Estimated by a model fitted to DFT

1. alpha-Al2O3 (R-3c, #167), complex formed by Zr on the Al site and a Cr interstitial: ML-predicted HSE Eb ((Zr(Al)-Cr(i))¹⁺ from Zr(Al)¹⁺ + Cr(i)⁰, energy cost of separating the pair) 1.07 eV
2. m-ZrO2, complex formed by Li on the Zr site and a Zr self-interstitial: ML-estimated HSE Eb ((Li(Zr)-Zr(i))²⁻ from Li(Zr)³⁻ + Zr(i)¹⁺, energy cost of separating the pair) 1.73 eV
3. Si, complex formed by a substitutional Au atom and a substitutional Sr atom: ML-estimated HSE Eb (neutral defects, energy cost of separating the pair) 2.11 eV
4. monoclinic HfO2, complex formed by B on the Hf site and Ti on the Hf site: ML-predicted HSE Eb ((B(Hf)-Ti(Hf))³⁻ from B(Hf)²⁻ + Ti(Hf)¹⁻, energy cost of separating the pair) 0.06 eV
5. 4H-SiC, complex formed by Bi on the C site and a Si vacancy: surrogate HSE Eb ((Bi(C)-V(Si))⁰ from Bi(C)¹⁺ + V(Si)¹⁻, energy cost of separating the pair) 4.78 eV
6. α-quartz SiO2 (P3221), interstitial Na next to interstitial vanadium (V, which isn't a vacancy): ML-estimated HSE Eb ((Na(i)-vanadium(i))²⁺ from Na(i)¹⁺ + vanadium(i)¹⁺, energy cost of separating the pair) -0.92 eV
7. InP, complex formed by Fe on the In site and Li on the In site: ML-estimated HSE Eb ((Fe(In)-Li(In))¹⁻ from Fe(In)⁰ + Li(In)¹⁻, energy cost of separating the pair) 0.21 eV
8. hexagonal La2O3 (P-3m1, #164), complex formed by Ca on the La site and a H interstitial: estimated HSE Eb ((Ca(La)-H(i))²⁻ from Ca(La)¹⁻ + H(i)¹⁻, energy cost of separating the pair) -0.05 eV
9. GaN, complex formed by As on the N site and a C interstitial: ML-HSE Eb ((As(N)-C(i))¹⁻ from As(N)⁰ + C(i)¹⁻, energy cost of separating the pair) 0.3 eV
10. GaAs, complex formed by a H interstitial and a Mn interstitial: ML-estimated HSE Eb (EF at midgap, energy cost of separating the pair) 0.91 eV
11. AlN, complex formed by B on the Al site and C on the Al site: ML-predicted HSE Eb ((B(Al)-C(Al))¹⁻ from B(Al)⁰ + C(Al)¹⁻, energy cost of separating the pair) 0.93 eV
12. monoclinic Ga2O3, complex formed by As on the Ga site and Sn on the Ga site: ML-estimated HSE Eb ((As(Ga)-Sn(Ga))¹⁺ from As(Ga)⁰ + Sn(Ga)¹⁺, energy cost of separating the pair) 0.05 eV